Estimates, from a fitted model

# ML-estimated bandgap [electron volts]; ML-estimated melting point T_m [K]; ML-estimated highest optical phonon frequency [THz]; ML-estimated volume per atom [Å³]; ML-estimated thermal conductivity [W/(m K)]
Li1 Na1 S1: 4.0 1268 11 17.88 4.24
Ag2Zn0.87Cd0.13SnS4: 1.9 1197 11 23.0 0.93
Cs2NaSmBr6: 5.1 1021 5.6 37.0 0.487
F1 K1 O3 Pb1 Si1: 4.5 1184 30 16.29 1.36
Bi1 Cs1 Te2: 0.54 1031 3.7 40.3 0.57
Ba2 O11 Pr2 Te2: 3.7 1979 21 15.66 2.39
Al0.16In0.84P: 1.8 1320 12 24.5 11.4
Ba4Ge3S9Br2: 2.9 1269 13 28.6 0.78
B3IS4: 3.1 722 32 22.7 4.45
Fe2 Li2 Mn3 O12 P2: 2.2 1354 32 10.78 3.27
Bi2Se2.7O0.3: 0.44 943 8.2 27.1 0.74
Ag1 Al1 S3 Sr1: 3.1 1310 13 22.0 0.82
Pb0.41Mg0.59Cl2: 4.9 738 9.3 25.3 0.85
As1 Li1 Mn1 O5: 1.9 1203 27 10.90 4.17
LiNi0.2Ga0.012Al0.288Co0.5O2: 2.3 1574 20 8.28 4.61
Ba1 Ge1 Se4 Sn1: 1.8 1096 8.3 29.9 0.59
Cs2 In12 Se19: 1.9 1188 7.6 29.9 0.83
Co1 O5: 2.1 392 35 13.63 3.86
Ag3 Gd2 Pr1 Se6: 1.6 1448 6.0 24.8 0.63
I6 Na1 Rb2 Sc1: 2.8 853 6.2 41.6 0.54
Ca7Zn2SbN5: 1.5 1559 18 18.83 3.17
Zn0.45Cd2.55P2: 0.79 1104 9.2 22.1 2.14
Nb2S4.8Se0.2: 0.9 1356 14 20.9 2.44
Dy1 P3 Zn3: 0.78 1551 10 19.49 3.56
K0.45Cs2.55As: 0.8 795 4.0 42.7 0.419
Ge1 K1 Se3: 2.0 800 9.4 29.4 0.98
Co1 K2 Nb4 O12: 2.4 1589 27 13.43 1.81
GeS0.45Se0.55: 1.3 864 8.8 21.6 1.46
Ba2Al5HO10: 6.2 1792 44 12.95 2.32
Ba1 Co2 Ge2 O8 (P2_1/c): 2.4 1615 26 13.94 2.22
Al0.8Sb1.2Se0.15: 1.0 1028 10.0 27.9 3.29
AgIn0.91Ga0.09Te2: 1.0 1003 5.6 32.5 1.31